# Properties predicted by machine learning for real and hypothetical materials (not first-principles results)

## a-Ge–Si–Zn–O (17 at.% Ge, 12.4 at.% Si, 6 at.% Zn and 64.7 at.% O)
ML-r2SCAN with HSE06's shift results
remark: a learned potential made the glass; this method failed a lab check
estimated Tauc bandgap Eg: 4.65 eV